# Output of a DFT surrogate for known or invented materials

With ML-r²SCAN, we obtain for amorphous Si₀.₅₆Al₀.₂₃Hf₀.₂₁O₁.₈₈₅ (remark: a learned potential made the glass) a static dielectric constant of 6.59.

With ML-r²SCAN, we obtain for amorphous B₈₀Fe₅Ni₉Zr₆ (remark: a learned potential made the glass; the modulus is about 15% above a fully relaxed glass's) a Young's modulus of 235 GPa.